Estimated by a model fitted to DFT

crystal; functional; remark; work of separation [J/m²]
orthorhombic Co₂Si(001) deposited on rhombohedral MgPdF₆(011̄2); ML-estimated r²SCAN+rVV10; this method failed a lab check: work of separation; 2.83
tetragonal Ti₄O₅(001) deposited on CrB-type TaB(010); ML-estimated r²SCAN+rVV10; -; 3.85
orthorhombic KO(110) deposited on rhombohedral KSmS₂(101̄1); ML-estimated r²SCAN+rVV10; -; 0.61
Ir(111)/N-ended Ta₂N(1̄21̄1); ML-estimated r²SCAN+rVV10; this method has passed no lab check, and failed one on pairs that react; 4.37
Pm-3m PdCu3(100) on Fm-3m TaC(100); ML-estimated r²SCAN+rVV10; -; 2.59
antiperovskite Ti₃InN(110) deposited on A15 Cr₃Si(100); ML-estimated r²SCAN+rVV10; -; 4.66
hexagonal Cr₂AlC(0001) deposited on rhombohedral CrBr₃(0001); ML-estimated r²SCAN+rVV10; this method failed a lab check: work of separation; 0.41
bcc Nb(111) deposited on hexagonal Pm(0001); ML-estimated r²SCAN+rVV10; -; 2.86
cubic K₂Se(110) deposited on rhombohedral AgScO₂(0001); ML-estimated r²SCAN+rVV10; -; 1.4
hexagonal Hf₅Ge₃(101̄1) deposited on tetragonal ZrAl₃(101); ML-estimated r²SCAN+rVV10; -; 2.92
Imm2 SrSi6N8(010) on Pnma InSbS3(001); ML-estimated r²SCAN+rVV10; -; 0.67
Ti(0001)/YB₆(111); ML-estimated r²SCAN+rVV10; this method has passed no lab check, and failed one on pairs that react; 3.88
hexagonal TaB₂(101̄1) deposited on fcc Al(110); ML-estimated r²SCAN+rVV10; -; 2.14
C2/m NbSb2(20-1) on C2/m Ga4GeO8(001); ML-estimated r²SCAN+rVV10; this method failed a lab check: work of separation; 1.11
orthorhombic BaBr₂(100) deposited on MoSi2-type OsAl₂(001); ML-estimated r²SCAN+rVV10; -; 0.47
P-3m1 TiTe2(0001) on P42/mnm ZnF2(110); ML-estimated r²SCAN+rVV10; this method failed a lab check: work of separation; 0.27
orthorhombic LaRh(010) deposited on cubic SrTiO₃(110); ML-estimated r²SCAN+rVV10; this method failed a lab check: work of separation; 1.25
cubic AlP(100) deposited on orthorhombic Y₃TaO₇(010); ML-estimated r²SCAN+rVV10; -; 1.63
cubic HfW₂(111) deposited on rhombohedral Sb₂Te₂Se(0001); ML-estimated r²SCAN+rVV10; this method failed a lab check: work of separation; 2.67
trigonal Ta₂C(0001) deposited on hexagonal Ti₂GaC(0001); ML-estimated r²SCAN+rVV10; -; 5.61
marcasite-type CuSe₂(101) deposited on rock-salt HoS(100); ML-estimated r²SCAN+rVV10; -; 1.51
rhombohedral Ba₃As₂O₈(0001) deposited on rhombohedral Ba₃Nb₂O₈(0001); ML-estimated r²SCAN+rVV10; -; 1.47
Pm-3n Nb3Ge(111) on R-3 BaSnF6(11-20); ML-estimated r²SCAN+rVV10; this method failed a lab check: work of separation; 1.33
orthorhombic SrCaSi(100) deposited on rhombohedral Al₂O₃(011̄2); ML-estimated r²SCAN+rVV10; -; 1.12
L12 ScRh₃(111) deposited on α-Cr₂O₃(011̄2); ML-estimated r²SCAN+rVV10; this method failed a lab check: work of separation; 2.37
orthorhombic Pd₃B(010) deposited on cubic Si(110); ML-estimated r²SCAN+rVV10; this method failed a lab check: work of separation; 3.2
hexagonal Mo₂GaC(0001) deposited on trigonal CaZn₂As₂(101̄1); ML-estimated r²SCAN+rVV10; this method failed a lab check: work of separation; 2.39
monoclinic Hf₂Te(001) deposited on cubic Pd₁₆S₇(110); ML-estimated r²SCAN+rVV10; -; 2.3
monoclinic Sr₂Ru₃O₁₀(101̄) deposited on tetragonal Sr₄As₂O(001); ML-estimated r²SCAN+rVV10; this method failed a lab check: work of separation; 1.74
Fm-3m SnTe(110) on P3121 B2O3(01-11); ML-estimated r²SCAN+rVV10; -; 0.24
cubic HfO₂(111) deposited on rhombohedral GaF₃(0001); ML-estimated r²SCAN+rVV10; -; 1.31
hexagonal Hf₃Al₃C₅(0001) deposited on rock-salt PaAs(100); ML-estimated r²SCAN+rVV10; -; 2.03